Surrogate-model predictions

1. 4H-SiC [P63mc], 1NN complex of S occupying one Si site with Mg on the C sublattice: surrogate HSE06 neutral complex dissociation energy 4.74 eV
2. monoclinic HfO2, nearest-neighbor pair of a N interstitial and Al substituting for Hf: estimated HSE06 complex binding energy, Al_Hf(-1) + N_i(+1) → Al_Hf–N_i(0) 1.38 eV
3. hexagonal GaN, interstitial lithium beside a Cu_Ga substitution: surrogate HSE06 binding energy (positive if they attract) (Fermi level at the valence band's top) 0.35 eV